Surrogate-model predictions

When ScPt3(100) [Pm-3m] covered by Co(10-10) [P63/mmc] is calculated with ML-r2SCAN+rVV10, the work of separation per unit area is 3.85 J/m2.
When F-43m AlP(110) on Cmce BaB2Se6(001) is calculated with ML-r2SCAN+rVV10, the work of separation per unit area is 0.32 J/m2.
When P63/mmc Hf2S(0001) on P6/mmm AlB2(0001) is calculated with ML-r2SCAN+rVV10, the work of separation per unit area is 5.43 J/m2.
We ran ML-r2SCAN+rVV10 on I41/amd YSi2(001) on R-3m Ba2NF(10-14) (remark: this method failed a lab check: work of separation) and found that its work of separation per unit area is 1.63 J/m2.
We ran ML-r2SCAN+rVV10 on Ti(0001) on NbSi2(0001) (remark: this method has passed no lab check, and failed one on pairs that react) and found that its interface separation energy is 4.58 J/m2.
When P4/mmm NbIr(100) on Pm-3m LaMg(110) is calculated with ML-r2SCAN+rVV10, the work of separation per unit area is 3.79 J/m2.
We ran ML-r2SCAN+rVV10 on Fm-3m Rb2SnCl6(100) on Aea2 Si2CN4(100) and found that its work of separation per unit area is 0.33 J/m2.
When TmAu(111) [Pm-3m] covered by V2C(010) [Pbcn] is calculated with ML-r2SCAN+rVV10, the work of separation per unit area is 3.2 J/m2.
When CoSi2(111) [Fm-3m] covered by Hf(10-10) [P63/mmc] is calculated with ML-r2SCAN+rVV10, the work of separation per unit area is 4 J/m2.
When Cr3C2(001) [Pnma] covered by Ni3Se2(01-12) [R32] is calculated with ML-r2SCAN+rVV10, the work of separation per unit area is 2.65 J/m2.
When Rb2S3(110) [Cmc21] covered by ZrSe2(0001) [P-3m1] is calculated with ML-r2SCAN+rVV10, the work of separation per unit area is 0.3 J/m2.
When Cs2ZrCl6(100) [Fm-3m] covered by BaTiF6(10-10) [R-3m] is calculated with ML-r2SCAN+rVV10, the work of separation per unit area is 0.33 J/m2.
We ran ML-r2SCAN+rVV10 on Ni3Sn4(20-1) [C2/m] covered by Tm(0001) [P63/mmc] and found that its work of separation per unit area is 3.17 J/m2.
We ran ML-r2SCAN+rVV10 on Zr3GeO8(001) [I-42m] covered by TaNi2(001) [I4/mmm] (remark: this method failed a lab check: work of separation) and found that its work of separation per unit area is 1.7 J/m2.
When SrN2O6(111) [Pa-3] covered by Cs2O(0001) [R-3m] is calculated with ML-r2SCAN+rVV10, the work of separation per unit area is 0.48 J/m2.
When MgSc2S4(100) [Fd-3m] covered by VB(010) [Cmcm] is calculated with ML-r2SCAN+rVV10 (remark: this method failed a lab check: work of separation), the work of separation per unit area is 1.82 J/m2.
We ran ML-r2SCAN+rVV10 on TiAlN2(001) [P4/mmm] [rock salt (100)] covered by YPt3(100) [Pm-3m] and found that its work of separation per unit area is 3.77 J/m2.
We ran ML-r2SCAN+rVV10 on Fm-3m YH2(111) on Im-3m W(100) and found that its work of separation per unit area is 3.05 J/m2.
When TbNiSb(110) [F-43m] covered by SnSe(100) [Pnma] is calculated with ML-r2SCAN+rVV10, the work of separation per unit area is 1 J/m2.
When Sr(001) on B-ended TiB2(0001) (aluminium diboride structure) is calculated with ML-r2SCAN+rVV10 (remark: this method has passed no lab check, and failed one on pairs that react), the interface separation energy is 3.01 J/m2.
When TiRe(110) [Pm-3m] covered by Hf5Ge3(10-10) [P63/mcm] is calculated with ML-r2SCAN+rVV10, the work of separation per unit area is 4.98 J/m2.
When V(100) [Im-3m] covered by ZrGe2(010) [Cmcm] is calculated with ML-r2SCAN+rVV10, the work of separation per unit area is 3.94 J/m2.
We ran ML-r2SCAN+rVV10 on BaI2(101) [Pnma] covered by Cu(110) [Fm-3m] (remark: this method failed a lab check: work of separation) and found that its work of separation per unit area is 0.7 J/m2.
When Nb(110) on LiYF4(112) (scheelite structure) is calculated with ML-r2SCAN+rVV10 (remark: this method failed a lab check: a work of adhesion's change between two substrates), the interface separation energy is 0.76 J/m2.
When CuAl2(211) [I4/mcm] covered by FePd(001) [P4/mmm] is calculated with ML-r2SCAN+rVV10, the work of separation per unit area is 3.57 J/m2.
When P-3m1 Zr5Te6(11-20) on Ama2 Sr2GeSe4(010) is calculated with ML-r2SCAN+rVV10 (remark: this method failed a lab check: work of separation), the work of separation per unit area is 0.68 J/m2.
When Y3TaO7(100) [C2221] covered by PbSe(110) [Fm-3m] is calculated with ML-r2SCAN+rVV10, the work of separation per unit area is 0.77 J/m2.
We ran ML-r2SCAN+rVV10 on Ag3Sn(100) [Pmmn] covered by YMg(110) [Pm-3m] and found that its work of separation per unit area is 2.19 J/m2.
We ran ML-r2SCAN+rVV10 on WC(10-10) [P-6m2] covered by Sb2Te(0001) [P-3m1] and found that its work of separation per unit area is 1.06 J/m2.
When Cmcm ZrSi(010) on P6/mmm AlB2(0001) is calculated with ML-r2SCAN+rVV10, the work of separation per unit area is 2.99 J/m2.
When PtTe(0001) [R-3m] covered by ScAl3(111) [Pm-3m] is calculated with ML-r2SCAN+rVV10, the work of separation per unit area is 1.21 J/m2.
We ran ML-r2SCAN+rVV10 on AgCoO2(10-10) [P63/mmc] covered by TiAlN2(001) [P4/mmm] [rock salt (100)] (remark: this method failed a lab check: work of separation) and found that its work of separation per unit area is 2.43 J/m2.